Crystal & Symmetry & Case & Theory & Remark & Result \\
\hline
Ni3Be2Ga4 & Imm2, #44 & - & ML-r2SCAN & - & electrical resistivity at 300 K 12.7 μΩ-cm \\
AuAl2(111)/single-layer h-BN contact & - & - & ML-r²SCAN+rVV10 & - & unrelaxed interfacial cleavage energy 0.30 J/m2 \\
non-crystalline Si–Zr–O–N (34.5 at.% Si, 2.6 at.% Zr, 40.3 at.% O and 22.6 at.% N) & - & - & ML-r2SCAN & a learned potential made the glass & low-frequency dielectric constant 6.21 \\
film of Pd(001) on rock salt-type KCl(110) & - & - & ML-r²SCAN+rVV10 with HSE06 band edges & - & barrier height Φ_Bn 2.85 eV \\
CuPtSi & P-62m, #189 & - & ML-PBEsol & - & electrical resistivity at 300 K 24.5 μΩ-cm \\
Mg2Sc8Ga14HAu7 & P4/mmm, #123 & - & ML-r2SCAN & - & intraband plasma frequency 3.88 eV \\
V2O3(SeO3)2 & P21/c, #14 & vanadium-site Zn (Zn_V) & ML-DD-RSH-CAM & further charges may be stable & trap level E_t − E_v (0/1-) 2.38 eV \\
Mg3IrSn3 & P63/mmc, #194 & - & ML-r2SCAN & - & shear modulus G 29.2 GPa \\
non-crystalline B–Ti–Zr–O (15.1 at.% B, 10.8 at.% Ti, 10 at.% Zr and 64.2 at.% O) & - & - & ML-r²SCAN+rVV10 & a learned potential made the glass & Young modulus 94 GPa \\
ordered Rb1.5Cs0.5AgAs & Pm, #6 & - & ML-r²SCAN+rVV10 & - & CBM effective mass 0.39 m_e \\
CuZn2InSe4 & I-42m, #121 & interstitial H atom (H_i), in the growth that favours it most & ML-r²SCAN with HSE06 band edges & further charges may be stable & formation energy with the Fermi level at midgap 1.66 eV \\
non-crystalline GeTeSe (atomic ratio Ge:Te:Se = 27:10:63) & - & - & ML-r²SCAN with HSE06's shift & a learned potential made the glass; this method failed a lab check & estimated Tauc bandgap E_g 1.50 eV \\